Machine-learning estimates for real and hypothetical materials:

Cd2P2Yb(11-21) slab (space group P-3m1, No. 164)
functional: ML-r2SCAN+rVV10
specific surface energy: 0.9 J m-2